{"compound": "BiPb2", "space_group": "P-3m1, No. 164", "method": "ML-optB86b-vdW", "predicted band gap [eV]": 0.00}